# Neural-network predictions for materials that may not exist (not simulated directly)

Compound & Symmetry & Functional & Bulk resistivity times mean free path along the axis where the product is largest [×10⁻¹⁶ Ω m²] \\
\hline
yttrium monocarbide & C2/m, No. 12 & ML-r2SCAN+rVV10 & 38 \\
Ag$_2$CuMnS$_4$ & I$\bar{4}$, No. 82 & ML-DFT-r2SCAN & 37 \\
TiVCu$_4$In$_2$ & P4/mmm, No. 123 & ML-DFT-r2SCAN & 32 \\
Cr$_4$Fe$_2$Ge$_3$Rh$_{27}$ & P4/mmm, No. 123 & ML-DFT-r2SCAN & 17 \\
Ti$_2$Zn$_{18}$Pt$_5$Rh$_{15}$ & Cmmm, No. 65 & ML-DFT-r2SCAN & 22 \\
Y$_3$Mg$_2$Ir$_2$PtZn & Amm2, No. 38 & ML-DFT-r2SCAN & 27 \\
LaHf$_9$Ti$_2$Au$_3$N$_8$ & R$\bar{3}$m, No. 166 & ML-DFT-r2SCAN & 49 \\
Pd$_4$Au$_3$Tl & I4/mmm, No. 139 & ML-DFT-r2SCAN & 22 \\
Pr2Co2Al & Immm & ML-DFT-r2SCAN & 28 \\
Zn2Sn3Rh15 & Cmcm & ML-DFT-r2SCAN & 20 \\
BBi4 & I41/a & ML-r2SCAN+rVV10 & 30 \\
La$_2$GaSi & Amm2, No. 38 & ML-DFT-r2SCAN & 67 \\
Mg$_2$FeB$_6$ & Pbam, No. 55 & ML-DFT-r2SCAN & 83 \\
HfZr2PtAu2Pd3 & P63/mmc & ML-DFT-r2SCAN & 23 \\
Y$_{10}$Ta$_4$Bi$_6$SbS$_3$ & Pmma, No. 51 & ML-DFT-r2SCAN & 151 \\
Sc$_7$Cu & I4mm, No. 107 & ML-DFT-r2SCAN & 51 \\
La$_6$Ag$_3$Ga & P2$_1$/m, No. 11 & ML-DFT-r2SCAN & 46 \\
CaZrSbP & Immm, No. 71 & ML-DFT-r2SCAN & 93 \\
SrZn$_2$Al$_5$ & Immm, No. 71 & ML-DFT-r2SCAN & 25 \\
YIr2GeSi & P4/nmm & ML-DFT-r2SCAN & 43 \\
MgPd$_4$Al & C2/m, No. 12 & ML-DFT-r2SCAN & 13 \\
TiPdBi & I4/mmm, No. 139 & ML-DFT-r2SCAN & 36 \\
Ni$_5$Al$_2$ & Cccm, No. 66 & ML-DFT-r2SCAN & 21 \\
Co$_7$Pt$_2$B & Cmcm, No. 63 & ML-DFT-r2SCAN & 17 \\
Mg$_4$Te & Imma, No. 74 & ML-DFT-r2SCAN & 26 \\
La$_2$CoGe & P2$_1$/m, No. 11 & ML-DFT-r2SCAN & 53 \\
La$_2$Mg$_4$FeCu & Amm2, No. 38 & ML-DFT-r2SCAN & 46 \\
YZn$_3$Ga & I4mm, No. 107 & ML-DFT-r2SCAN & 13 \\
Ba$_5$Fe$_3$Rh$_4$Au$_3$ & C2/m, No. 12 & ML-DFT-r2SCAN & 101 \\
Ti5Mo & P4/mmm & ML-DFT-r2SCAN & 19 \\
Ca$_2$Ir$_3$CoP$_4$ & P$\bar{4}$m2, No. 115 & ML-DFT-r2SCAN & 59 \\
Zr$_2$ZnSb & P2$_1$/m, No. 11 & ML-DFT-r2SCAN & 38 \\